Values estimated by a neural network for possibly hypothetical materials (not calculations):

When a film of Sb3Co on amorphous alumina is calculated with ML-DFT-r2SCAN (remark: a learned potential made the glass; this method failed a lab check), the effective work function is 4.72 eV.

When largely disordered V3Ca on amorphous Al2O3 with 4.5 O/nm² between them is calculated with ML-DFT-r2SCAN (remark: a learned potential made the glass; this method failed a lab check), the effective work function is 3.17 eV.

We ran ML-DFT-r2SCAN on a film of crystalline Hf3ScN4 on amorphous hafnium oxide, with 7 O/nm² at the interface (remark: a learned potential made the glass; this method failed a lab check) and found that its effective work function is 4.25 eV.

When Mn3Ba on amorphous ZrO2 is calculated with ML-DFT-r2SCAN (remark: a learned potential made the glass; this method failed a lab check), the effective work function is 3.55 eV.

We ran ML-DFT-r2SCAN on a film of VZn on amorphous alumina (remark: a learned potential made the glass; this method failed a lab check) and found that its effective work function is 3.88 eV.

When a film of largely disordered LuZn on amorphous alumina, with 2 O/nm² at the interface is calculated with ML-DFT-r2SCAN (remark: a learned potential made the glass; this method failed a lab check), the effective work function is 3.39 eV.

We ran ML-DFT-r2SCAN on a film of CoTc on amorphous alumina (remark: a learned potential made the glass; this method failed a lab check) and found that its effective work function is 4.35 eV.

We ran ML-DFT-r2SCAN on Ca3Ba on amorphous ZrO2 (remark: a learned potential made the glass; this method failed a lab check) and found that its effective work function is 3.53 eV.

When CrSr on amorphous Al2O3 is calculated with ML-DFT-r2SCAN (remark: a learned potential made the glass; this method failed a lab check), the effective work function is 3.31 eV.

We ran ML-DFT-r2SCAN on a film of RhSb on amorphous zirconia (remark: a learned potential made the glass; this method failed a lab check) and found that its effective work function is 4.73 eV.

We ran ML-DFT-r2SCAN on a film of crystalline Hf3NbC4 on amorphous alumina (remark: a learned potential made the glass; this method failed a lab check) and found that its effective work function is 4.07 eV.

When a film of Zr3Y on amorphous zirconia is calculated with ML-DFT-r2SCAN (remark: a learned potential made the glass; this method failed a lab check), the effective work function is 3.63 eV.

We ran ML-DFT-r2SCAN on a film of largely disordered MgRu on amorphous alumina (remark: a learned potential made the glass; this method failed a lab check) and found that its effective work function is 3.65 eV.

When a film of largely disordered LaNb on amorphous hafnium silicate, with 4.5 O/nm² at the interface is calculated with ML-DFT-r2SCAN (remark: a learned potential made the glass; this method failed a lab check), the effective work function is 3.57 eV.

When a film of Mg3Au on amorphous zirconia, with 2 O/nm² at the interface is calculated with ML-DFT-r2SCAN (remark: a learned potential made the glass; this method failed a lab check), the effective work function is 3.54 eV.

When a film of Ru3Al on amorphous hafnium oxide, with 2 O/nm² at the interface is calculated with ML-DFT-r2SCAN (remark: a learned potential made the glass; this method failed a lab check), the effective work function is 4.45 eV.

When a film of crystalline tungsten carbide on amorphous hafnium silicate is calculated with ML-DFT-r2SCAN (remark: a learned potential made the glass; this method failed a lab check), the effective work function is 4.52 eV.

When RuGa on amorphous HfO2 is calculated with ML-DFT-r2SCAN (remark: a learned potential made the glass; this method failed a lab check), the effective work function is 4.02 eV.

When crystalline ZnN on amorphous HfO2 with 4.5 O/nm² between them is calculated with ML-DFT-r2SCAN (remark: a learned potential made the glass; this method failed a lab check), the effective work function is 4.80 eV.

We ran ML-DFT-r2SCAN on a film of Ta3Ba on amorphous alumina, with 2 O/nm² at the interface (remark: a learned potential made the glass; this method failed a lab check) and found that its effective work function is 3.17 eV.

When CrRh on amorphous HfO2 is calculated with ML-DFT-r2SCAN (remark: a learned potential made the glass; this method failed a lab check), the effective work function is 4.27 eV.

We ran ML-DFT-r2SCAN on a film of crystalline Nb3YN4 on amorphous alumina, with 2 O/nm² at the interface (remark: a learned potential made the glass; this method failed a lab check) and found that its effective work function is 4.24 eV.

We ran ML-DFT-r2SCAN on Tl3W on amorphous HfO2 (remark: a learned potential made the glass; this method failed a lab check) and found that its effective work function is 3.87 eV.

When a film of AlSi on amorphous alumina is calculated with ML-DFT-r2SCAN (remark: a learned potential made the glass; this method failed a lab check), the effective work function is 3.74 eV.